Machine-learning estimates for possibly hypothetical materials

crystal & symmetry & system & theory & isotopically pure lattice thermal conductivity [W m⁻¹ K⁻¹] \\
\hline
Ce$_{2}$S$_{3}$ & R$\bar{3}$ & at 300 K & ML-r²SCAN & 2.79 \\